Values estimated by a neural network.

crystal  space group  theory  reflectance at the dip minimum [%]
YIrCu4  F-43m  ML-r2SCAN  50.4